Estimates, from a fitted model

# ML-estimated atomic volume [Å³]
Te₄TiCl₆ = 30.0
Mo₃NdRb₃O₁₂ (Pnma, no. 62) = 18.39
GaAlSeO₆ = 10.80
Tb2SeO3F2 = 14.21
Ni₃H₈C₂Se₂O₁₀ = 9.78
CuC₂N₂ = 15.84
P₂Cr₁₅ = 11.75
Rb₂Mn₂H₈Br₂C₄O₁₃ = 13.13
Co₂NbSb (Fm3̄m, no. 225) = 14.38
Ta₂SrRb₂O₇ = 15.13
PtK₂C₄F₂N₄ = 17.91
Ir₂Sm₃O₉ = 12.43
TbRe3Te12 (P63/m) = 29.7
LaAg5AsO7F2 = 14.74
MnRb₁₄Ge₁₆ (Pmn2₁, no. 31) = 34.9
TcCsS₄ClF = 25.7
VGeAs2O9 = 12.77
Eu₂Ca₃Rb₆Se₆O₂₁ = 17.18
CuH₂S₂O₈ = 11.09
RuZrO = 13.12
MgClF (magnesium chloride fluoride) = 16.23
Zn2PO3F = 12.98
Ag7NbTe6 = 26.8
PrGeO₅ = 14.73
SnSb₂Se₆B₆F₁₈ (P2₁/c, no. 14) = 17.50
Sm15Ga44Ir52 = 16.57
K₅CsSe₄Cl₂O₁₂ = 19.78
LaAg₃Cl₆ = 24.6
CaCo₂S₃O₁₂ (P6₃/m, no. 176) = 12.04
ReNd₃N₇ = 13.87
BiI₉Rb₂Ti = 43.6
TaCsSe₂O₇ = 16.96